Estimated by a model fitted to DFT

crystal, theory, remark, work of separation [J/m^2]
Pm-3m ScAl3(110) on I4/mmm Na2HgO2(110), estimated r²SCAN+rVV10, this method failed a lab check: work of separation, 2.52
TiB2 (10-11)/SiC (110) (F-43m) interface, estimated r²SCAN+rVV10, this method failed a lab check: work of separation, 3.53
TiO2 (101) (I41/amd)/Cu2O (110) interface, estimated r²SCAN+rVV10, -, 1.12
K(110) on ZnF2(110) (rutile structure), estimated r²SCAN+rVV10, this method failed a lab check: a work of adhesion's change between two substrates, 0.84
CaTi2O4 (021)/Ta2C (01-11) interface, estimated r²SCAN+rVV10, -, 3.45
Tc (0001)/rhombohedral Al2O3 (0001) interface, estimated r²SCAN+rVV10, this method failed a lab check: work of separation, 2.31
TaSb2 (20-1)/SrAg5 (10-10) interface, estimated r²SCAN+rVV10, -, 1.79
ScNi2 (110)/Mo3Ga (110) interface, estimated r²SCAN+rVV10, -, 5.76